ML estimates for possibly hypothetical materials

formula & space group & system & theory & hydrogen adsorption energy calculated with the RPBE functional [eV] \\
\hline
Cu2Ni & P21/m & (001) surface & ML-RPBE & -0.2 \\